# Learned estimates of DFT results for possibly hypothetical materials (not first-principles results)

crystal; symmetry; theory; m_h* [m_e]
Fr5HF4; I4/m, #87; ML-r²SCAN+rVV10; 1.9